# Predictions of a model fitted to DFT (not first-principles results)

Formula & Theory & Remark & Predicted Tauc gap [eV] \\
\hline
amorphous Bi19As6S50Te25 & ML-r2SCAN with HSE06's shift & a learned potential made the glass; this method failed a lab check & 1.12 \\